Machine-learning estimates, not calculations

Within ML-r2SCAN+rVV10, hexagonal YSi₂(112̄0) grown on t-ZrO₂(101) (remark: this method failed a lab check: work of separation) is found to have a separation work of 0.92 J/m².
Within ML-r2SCAN+rVV10, Sc₃InN(110) grown on Ta₅Ge₃(110) is found to have a separation work of 2.73 J/m².
Within ML-r2SCAN+rVV10, P6/mmm MgB2(10-11) on Pbcn Rh2S3(001) (remark: this method failed a lab check: work of separation) is found to have a separation work of 2.16 J/m².
Tm₂O₂S(0001) grown on WS₂(0001) was studied in ML-r2SCAN+rVV10, where its separation work equals 0.36 J/m².
Cr₂AlC(0001) grown on Co₂MnSi(110) was studied in ML-r2SCAN+rVV10, where its separation work equals 5.15 J/m².
P-4m2 HgCdTe2(100) [zincblende (110)] on Pm-3m SrTiO3(110) was studied in ML-r2SCAN+rVV10, where its separation work equals 0.41 J/m².
Ti₂AlN(0001) grown on V₃B₄(001) was studied in ML-r2SCAN+rVV10, where its separation work equals 4.78 J/m².
CuAu(001) grown on Nb₅B₆(010) was studied in ML-r2SCAN+rVV10, where its separation work equals 4.21 J/m².
Within ML-r2SCAN+rVV10, Cd(101̄1) grown on MgO(100) (remark: this method failed a lab check: work of separation) is found to have a separation work of 0.51 J/m².
Within ML-r2SCAN+rVV10, P63/mmc PtSn(10-10) on Pnma BaCu2Se2(100) (remark: this method failed a lab check: work of separation) is found to have a separation work of 1.46 J/m².
Within ML-r2SCAN+rVV10, rhombohedral CuAlO₂(011̄2) grown on cubic SrZrO₃(110) is found to have a separation work of 1.55 J/m².
Within ML-r2SCAN+rVV10, V(111) grown on Ti₆O(0001) is found to have a separation work of 4.38 J/m².
Within ML-r2SCAN+rVV10, TiSi₂(111) [Fddd] grown on WB(001) is found to have a separation work of 3.17 J/m².
the Ga₂O₃(100) (β-gallia type)–Y(0001) interface was studied in ML-r2SCAN+rVV10 (remark: this method failed a lab check: a work of adhesion's change between two substrates), where its ideal work of separation (W_sep) equals 2.12 J/m².
Fm-3m LiI(110) on I4/mmm Rb2HgO2(001) was studied in ML-r2SCAN+rVV10, where its separation work equals 0.36 J/m².
Pmmn Cu3Sn(100) on Fd-3m LuIr2(111) was studied in ML-r2SCAN+rVV10, where its separation work equals 3.22 J/m².
Zn(101̄0) grown on Ti₅Si₃(101̄0) was studied in ML-r2SCAN+rVV10, where its separation work equals 3.38 J/m².
Within ML-r2SCAN+rVV10, R-3m Pt2Te3(0001) on Fm-3m CaO(100) (remark: this method failed a lab check: work of separation) is found to have a separation work of 0.4 J/m².
Within ML-r2SCAN+rVV10, LiGa(110) grown on KErTe₂(101̄4) (remark: this method failed a lab check: work of separation) is found to have a separation work of 0.71 J/m².
Bi₂GeO₅(100) grown on MgIn₂S₄(100) was studied in ML-r2SCAN+rVV10, where its separation work equals 1.06 J/m².
HfW₂(111) grown on Bi(011̄2) was studied in ML-r2SCAN+rVV10, where its separation work equals 3.15 J/m².
AgMg(110) on LiGaO2(010) (β-NaFeO2 structure) was studied in ML-r2SCAN+rVV10 (remark: this method failed a lab check: a work of adhesion's change between two substrates), where its ideal work of separation (W_sep) equals 1.36 J/m².
Within ML-r2SCAN+rVV10, hexagonal GaN(0001)A grown on ZnO(0001)A is found to have a separation work of 2.43 J/m².
Within ML-r2SCAN+rVV10, Fm-3m La(110) on F-43m ZrCoBi(110) (remark: this method failed a lab check: work of separation) is found to have a separation work of 2.26 J/m².